Rough figures, taken from calculations and perturbed at random

At the approximate HSE06 level, the nearest-neighbour configuration of the O vacancy and the Hf monovacancy in polar orthorhombic HfO2 (remark: v_Hf–v_O(-4) may not be converged) shows a transition level above valence band (-3/-4) of 5.91 eV.